Surrogate-model predictions

PdGe (101) (Pnma) on a VP (10-10) (P63/mmc) substrate | ML-estimated r²SCAN+rVV10 | work of separation: 2.02 J/m²